Estimated by a model fitted to DFT

Crystal; Symmetry; System; Method; Remark; Result
baddeleyite-type hafnia; -; Al-Te pair (Al_Hf–Te_O); ML-predicted HSE06; shallow levels aren't counted; transition level (5+/3+) above Ev 1.12 eV
wurtzite GaN; P63mc; Ag on Ga's site next to interstitial F; ML-predicted HSE06; shallow levels aren't counted; triple acceptor level (2-/3-) above Ev 2.34 eV
α-quartz silicon dioxide; P3221, No. 154; O-Si pair (O_i–Si_i); estimated HSE06; shallow levels aren't counted; acceptor level (0/-) above Ev 5.47 eV
h-boron nitride; -; C-K pair (C_N–K_B); estimated HSE06; shallow levels aren't counted; triple acceptor level (2-/3-) above Ev 4.88 eV
hexagonal lanthana; -; Mg-Mo pair (Mg_La–Mo_La); ML-estimated HSE06; shallow levels aren't counted; double acceptor level (-/2-) above Ev 4.43 eV
monoclinic ZrO2; P21/c; F on O's site next to S on O's site; ML-predicted HSE06; shallow levels aren't counted; transition level (7+/5+) above Ev 0.85 eV
tetragonal hafnium orthosilicate; I41/amd, No. 141; Sn-vacancy pair (Sn_Hf–V_Hf); ML-estimated HSE06; shallow levels aren't counted; transition level (2-/4-) above Ev 2.16 eV
c-silicon; -; Ru-Sn pair (Ru_Si–Sn_Si); estimated HSE06; shallow levels aren't counted; double donor level (2+/+) above Ev 0.53 eV
wurtzite AlN; P63mc; Ge on Al's site next to interstitial C; surrogate HSE06; shallow levels aren't counted; transition level (-/3-) above Ev 5.33 eV
rutile stannic oxide; -; Ge-Hf pair (Ge_Sn–Hf_Sn); estimated HSE06; shallow levels aren't counted; donor level (+/0) above Ev 0.43 eV
α-Al2O3; R-3c; Ca on Al's site next to Sb on Al's site; estimated HSE06; shallow levels aren't counted; triple donor level (3+/2+) above Ev 0.04 eV
rhombohedral LaAlO3; R-3c; In on La's site next to interstitial Cl; ML-predicted HSE06; shallow levels aren't counted; acceptor level (0/-) above Ev 3.24 eV